Estimates for ideal, clean interfaces

Q: What does ML-estimated r2SCAN+rVV10 give for Fm-3m Au(100) on R32 Ni3S2(10-11)?
A: The work of separation is 1.62 J/m².

Task: estimate the ML-estimated r2SCAN+rVV10 result for KrF2(101) on a Te(10-10) substrate.
Answer: work of separation 1.32 J/m²

Task: estimate the ML-estimated r2SCAN+rVV10 result for InTe(110) on a Mo5Si3(110) substrate.
Answer: work of separation 2.24 J/m²

Task: estimate the ML-estimated r2SCAN+rVV10 result for MgB2(10-11) on a PdS(001) substrate (remark: this method failed a lab check: work of separation).
Answer: work of separation 2.25 J/m²

Q: What does ML-estimated r2SCAN+rVV10 give for P63/mmc Co(10-11) on Fm-3m TiN(100)?
A: The work of separation is 2.5 J/m².

Task: estimate the ML-estimated r2SCAN+rVV10 result for LaGaO3(100) on a Ga2AsP(100) [zincblende (110)] substrate.
Answer: work of separation 1.53 J/m²

Task: estimate the ML-estimated r2SCAN+rVV10 result for Pna21 ZnGeN2(010) on P21/m HfS3(001).
Answer: work of separation 0.35 J/m²

Task: estimate the ML-estimated r2SCAN+rVV10 result for NdRhO3(001) on a Ba2Bi2O5(100) substrate.
Answer: work of separation 1.29 J/m²